Estimated by a model fitted to DFT

## monoclinic hafnium oxide, Ti_Hf-Cr_i
ML-predicted hybrid DFT (HSE06) results
binding energy (neutral defects, positive means attraction): 0.95 eV